A fitted model's guesses:

ML-r²SCAN run on TaCrB in Pnma finished: C11 = 525 GPa
ML-r²SCAN run on La₂Ni₂Ge₂C in No. 12 finished: C11 = 143 GPa
ML-r2SCAN+rVV10 run on V₂TiS₃ in No. 11 finished: C11 = 114 GPa
ML-r²SCAN run on ZrAgAuGa in No. 216 finished: C11 = 135 GPa
ML-r²SCAN run on Hf₃Ti₈Cr₈Pt₄₂W₇ in No. 59 finished: C11 = 378 GPa
ML-r²SCAN run on Ag₄Zn₂In in No. 1 finished: C11 = 131 GPa
ML-r2SCAN+rVV10 run on C₂H₁₀NiCl₄N₂ in No. 14 finished: C11 = 35 GPa
ML-r²SCAN run on ScAgSn in P63mc finished: C11 = 156 GPa
ML-r2SCAN+U run on BaMo(AsO4)2 in P-3 finished: C11 = 88 GPa
ML-r²SCAN run on Y₂Ru₃As₅ in No. 5 finished: C11 = 206 GPa
ML-r²SCAN run on La12Zn3Ni18Sb4Pd5 in P4/mmm finished: C11 = 140 GPa
ML-r2SCAN+U run on MnGe(BO₃)₂ in No. 148 finished: C11 = 381 GPa
ML-r²SCAN run on CaSe2O6 in Cmcm finished: C11 = 109 GPa
ML-r²SCAN run on Ba₂Mg₇Ge in No. 115 finished: C11 = 46 GPa
ML-r²SCAN run on Pd₃AuO₆ in No. 65 finished: C11 = 291 GPa
ML-r²SCAN run on Ti3Rh4Ge in P4/mmm finished: C11 = 320 GPa
ML-r²SCAN run on NdRu4P12 in Im-3 finished: C11 = 327 GPa
ML-r²SCAN run on CrIr₆Ag in No. 123 finished: C11 = 466 GPa
ML-r²SCAN run on NbRh₂Pt in No. 123 finished: C11 = 422 GPa
ML-r²SCAN run on Zn₂GeP₂ in No. 12 finished: C11 = 118 GPa
ML-r2SCAN+rVV10 run on Nb₂Te₃ in No. 12 finished: C11 = 66 GPa
ML-r²SCAN run on BaZnIn in No. 194 finished: C11 = 71 GPa
ML-r²SCAN run on TbDy₃Al₈ in No. 38 finished: C11 = 164 GPa
ML-r²SCAN run on TiSn6Mo in Cmmm finished: C11 = 137 GPa
ML-r²SCAN run on EuLaCr2In4 in Amm2 finished: C11 = 88 GPa
ML-r²SCAN run on Pd₆BSi in No. 148 finished: C11 = 224 GPa
ML-r²SCAN run on Cu₉Rh₇ in No. 221 finished: C11 = 249 GPa
ML-r2SCAN+rVV10 run on Y₂InBi₇Sb₂ in No. 123 finished: C11 = 70 GPa
ML-r2SCAN+rVV10 run on C20H26B4 in P-1 finished: C11 = 22 GPa
ML-r²SCAN run on Zr₂Se₃ in No. 148 finished: C11 = 128 GPa
ML-r²SCAN run on SrMgCa₂Ge₂ in No. 164 finished: C11 = 87 GPa
ML-r²SCAN run on Zn2Ni2Cu in P4/mbm finished: C11 = 236 GPa